A fitted model's guesses (not first-principles results)

Q: What does ML-r2SCAN with HSE06 band edges give for NbO on BP(110) (remark: this method failed a lab check)?
A: The electron barrier is 1.44 eV.

Q: What does ML-r2SCAN with HSE06 band edges give for antisite C on the S sublattice (C_S) in triclinic C14H16O3S (#2) (under the most favorable growth conditions for the defect) (remark: further charges may be stable)?
A: The formation energy with Fermi level in mid gap is 1.24 eV.